Learned estimates of DFT results for materials that may not exist (not simulated directly):

With ML-r2SCAN+rVV10, we obtain for orthorhombic calcium bismuth antimonide (Ca8Bi3Sb2) (Cmmm, orthorhombic) a ħω_p of 1.30 eV.
With ML-r²SCAN, we obtain for trigonal Sc3LaGa2 intermetallic (P-3m1, trigonal) a ħω_p of 2.38 eV.
With ML-r²SCAN, we obtain for NbFeCoGe (P1) a ħω_p of 1.27 eV.
Calculations on tetragonal calcium copper aluminum silicide (CaCuAlSi2) (I-4m2, tetragonal) with ML-r²SCAN yield a ħω_p of 3.63 eV.
With ML-r²SCAN, we obtain for tetragonal strontium palladium gold nitride (Sr2PdAuN) (P4/mmm, tetragonal) a ħω_p of 3.50 eV.
Calculations on triclinic Cu4Au3Al2 intermetallic (P-1, triclinic) with ML-r²SCAN yield a ħω_p of 6.99 eV.
Calculations on V3CrAl (C2/m) with ML-r²SCAN yield a ħω_p of 2.14 eV.
With ML-r²SCAN, we obtain for CaBe13In9Fe3 (Fm-3c) a ħω_p of 2.54 eV.
Calculations on cubic hafnium gallium carbide (Hf3GaC) (Pm-3m, cubic) with ML-r²SCAN yield a ħω_p of 3.91 eV.
Calculations on O3AgZn4 (Pmmm) with ML-r²SCAN yield a ħω_p of 3.89 eV.
Calculations on Zr9Ga10AgIr6Au3 (P21/m) with ML-r²SCAN yield a ħω_p of 2.54 eV.
With ML-r2SCAN+rVV10, we obtain for Te3Mn8 (P-1) a ħω_p of 1.52 eV.
Calculations on orthorhombic NiMn5Al6 intermetallic (Immm, orthorhombic) with ML-r²SCAN yield a ħω_p of 3.28 eV.
Calculations on rhombohedral Zr2IrGa3 intermetallic (R-3, rhombohedral) with ML-r²SCAN yield a ħω_p of 2.66 eV.
Calculations on tetragonal BaMg9Al2 intermetallic (I4_1/amd, tetragonal) with ML-r²SCAN yield a ħω_p of 2.98 eV.
Calculations on La6Mg10Mn3Ag3Se5 (P63/m) with ML-r²SCAN yield a ħω_p of 1.69 eV.